tetragonal BaN2Zr(001) (P4/nmm) was studied in ML-r²SCAN+rVV10, where its ionization energy equals 2.27 eV.
cubic HoNiSb(110) covered by cubic LaMg3(100) was studied in ML-r²SCAN+rVV10 (remark: this method failed a lab check), where its work of separation per unit area equals 1.84 J/m².
Within ML-r²SCAN+rVV10 with HSE06 band edges, orthorhombic RuAs2(101) on top of cubic ZnGa2O4(111) is found to have a valence-band edge of RuAs2 above that of ZnGa2O4 of 2.66 eV.
Within ML-r²SCAN+rVV10, PtGa2SiS6 (P-4) is found to have a heat of formation of -0.66 eV per atom.
Within ML-r2SCAN meta-GGA, (Be,Mo)O_x-inserted amorphous SiO2/HfO2 (inserted cations: 75% Be, 25% Mo) (remark: a learned potential made the glass; this method failed a lab check; the HfO2 is largely crystalline) is found to have a change in threshold voltage of 0.077 V.
Within ML-r²SCAN+rVV10 with HSE06 band edges, the Os(10-10)/1L-Bi2Se3 junction (remark: this method failed a lab check) is found to have an electron barrier height of -0.41 eV.
A C dopant on a P site in monoclinic GaPSiSr2 (P21/m) was studied in ML-r²SCAN+rVV10 with HSE06 band edges (remark: further charges may be stable), where its (1-/0) defect level above the top of the valence band equals 0.22 eV.
Within ML-r2SCAN meta-GGA, a neutral O vacancy in ZrPtS2O2 (R3m) (O-rich) is found to have an E_f of 3.80 eV.
The (107) surface of Cu2ZnO3 (I-4m2) was studied in an ML model of the study of adsorption in HSE06+D4 (starting from r²SCAN's structures), where its adsorption energy of hydrogen from HSE06 with the D4 dispersion correction equals -1.34 eV.
Within ML-r²SCAN+U, monoclinic Bi2FeO6Sc (P2/m) (remark: without LO-TO splitting) is found to have a top zone-centre optical mode of 648 1/cm.
Within ML-r2SCAN meta-GGA, Ba6MnAlSi5Po12 (Pc) is found to have a predicted VBM–CBM gap of 0.74 eV.
Within ML-r²SCAN+rVV10 with HSE06 band edges, Fm-3m BaF2(111) on I-42d AgAlTe2(103) is found to have a valence-band edge of BaF2 above that of AgAlTe2 of -4.39 eV.
Within ML-r²SCAN+rVV10, tetragonal H2RbSe2Tl (I4/m) (remark: without LO-TO splitting) is found to have a top zone-centre optical mode of 2362 1/cm.
KLi2(NH2)3 (Cmcm) was studied in ML-r²SCAN+rVV10, where its conduction-band effective mass equals 0.50 m₀.
Within ML-r²SCAN+rVV10, orthorhombic As4ClCuS3 (Pbcm) is found to have a conduction-band effective mass of 0.92 m₀.
Within ML-r2SCAN meta-GGA, a largely disordered SrNb/a-HfO2 stack, with 4.5 interfacial O atoms per nm² (remark: a learned potential made the glass) is found to have an unrelaxed work of separation of 3.13 J/m².